Formula, Space group, Method, Result
BaCaPd2Ga2, P-3m1, ML-DFT (r2SCAN), wavelength of the reflectance dip 456 nm
tetragonal MnCoHf6, "P4/mmm, #123", ML-DFT (r2SCAN), mean atomic volume 19.2 Å³ per atom